Estimates for ideal, clean interfaces

* PtSb(10-10) [P63/mmc]/Th(111) [Fm-3m] stack: estimated r2SCAN+rVV10 work of separation W_sep 2.55 J/m²
* Pm-3m ZrRh3(110) on Ia-3 Dy2O3(110): estimated r2SCAN+rVV10 (remark: this method failed a lab check: work of separation) work of separation W_sep 2.41 J/m²
* Ag2SiS3(001) [P21/c]/HgCdO2(100) [C2/m] stack: estimated r2SCAN+rVV10 work of separation W_sep 0.6 J/m²
* P42/mnm CrO2(100) on P-6m2 TaN(10-11): estimated r2SCAN+rVV10 work of separation W_sep 3.66 J/m²
* Pd4Se(001) [P-421c]/Co(111) [Fm-3m] stack: estimated r2SCAN+rVV10 work of separation W_sep 3.2 J/m²
* Cd(0001) on Ti-ended Ti2AlN(0001) (211 MAX structure): estimated r2SCAN+rVV10 (remark: this method has passed no lab check, and failed one on pairs that react) work of separation W_sep 3.05 J/m²
* P6/mmm YSi2(10-11) on P4/mmm TaRu(111): estimated r2SCAN+rVV10 work of separation W_sep 3.78 J/m²
* CoSn(20-21) [P6/mmm]/Mg(10-10) [P63/mmc] stack: estimated r2SCAN+rVV10 work of separation W_sep 1.77 J/m²
* Pmmn CuTe(001) on R-3m RbTmS2(0001): estimated r2SCAN+rVV10 (remark: this method failed a lab check: work of separation) work of separation W_sep 0.25 J/m²
* Pnma Sb2S3(100) on I4/mmm Ba2PbO4(110): estimated r2SCAN+rVV10 work of separation W_sep 0.53 J/m²
* R-3m PdCoO2(0001) on P63/mcm Nb5N6(10-10): estimated r2SCAN+rVV10 work of separation W_sep 4.61 J/m²
* Cu(100) [Fm-3m]/MoO2(010) [P21/c] stack: estimated r2SCAN+rVV10 work of separation W_sep 1.37 J/m²
* P4/nmm HfSiS(001) on P-3m1 Li2CeP2(0001): estimated r2SCAN+rVV10 (remark: this method failed a lab check: work of separation) work of separation W_sep 0.47 J/m²
* SrMg2N2(0001) [P-3m1]/GaN(111)A [F-43m] stack: estimated r2SCAN+rVV10 work of separation W_sep 2.56 J/m²
* FeCo(110) [Pm-3m]/InN(11-20) [P63mc] stack: estimated r2SCAN+rVV10 (remark: this method failed a lab check: work of separation) work of separation W_sep 3.19 J/m²
* Cr3Si(110) [Pm-3n]/GeS(100) [Pnma] stack: estimated r2SCAN+rVV10 (remark: this method failed a lab check: work of separation) work of separation W_sep 3.44 J/m²
* TiRu(111) [Pm-3m]/TaC(100) [Fm-3m] stack: estimated r2SCAN+rVV10 work of separation W_sep 3.41 J/m²
* PdHg(110) [P4/mmm]/Rh2P(111) [Fm-3m] stack: estimated r2SCAN+rVV10 work of separation W_sep 2.22 J/m²
* CaWO4(001) [I41/a]/LiC(101) [Immm] stack: estimated r2SCAN+rVV10 work of separation W_sep 0.57 J/m²
* I41md NbAs(001) on Pbam Ti9Se2(010): estimated r2SCAN+rVV10 work of separation W_sep 3.66 J/m²
* Pm-3m VTc(100) on Fm-3m CaO(100): estimated r2SCAN+rVV10 (remark: this method failed a lab check: work of separation) work of separation W_sep 1.52 J/m²
* Pb(111) [Fm-3m]/Mo3Ga(111) [Pm-3n] stack: estimated r2SCAN+rVV10 work of separation W_sep 2.67 J/m²
* PtSe2(0001) [P-3m1]/ZrSi2(001) [Cmcm] stack: estimated r2SCAN+rVV10 work of separation W_sep 0.84 J/m²
* LaSe(100) [Fm-3m]/W(100) [Im-3m] stack: estimated r2SCAN+rVV10 work of separation W_sep 2.25 J/m²